Estimates, from a fitted model

Each compound, then its ML-estimated elastic constant c11 [GPa]
InCeO3: 240
ordered K1.25Na0.75O: 78
CsBeCl3: 21
Na2.97Cu0.03P: 49
bromine monochloride: 11
Ti0.2Zr0.8: 140
cesium zinc trifluoride: 80
Mn12N5: 230
SeF6: 9
RuNb2Gd8O19: 220
Sr0.8Ba0.2IF (space group P4/nmm): 62
Nb0.15Ti0.8064Gd0.0336Cr2.01: 280
DyI4Sb12: 57
Nb3Mo5: 390
CrCuLu: 140
Tb7Sc6P16: 180
Br5Cs3Cu: 20
Ag2NiRbI2Cl3: 30
As4AlB3: 210
CuS5As (space group P4/mmm): 38
Al0.12Ga1.88S3 (space group R-3c): 76
F3N: 4.7
MnPtO2 (space group R-3m): 250
KTaN2: 150